Estimates for ideal, clean interfaces

We ran surrogate r2SCAN+rVV10 on SrS(100) [Fm3̄m] on a Tl₂PtCl₆(100) [Fm3̄m] substrate and found that its work of separation (WoS) is 0.32 J/m². We ran surrogate r2SCAN+rVV10 on FeNi₃(100) [Pm3̄m] on a LuRh₂(100) [Fd3̄m] substrate and found that its work of separation (WoS) is 3.82 J/m².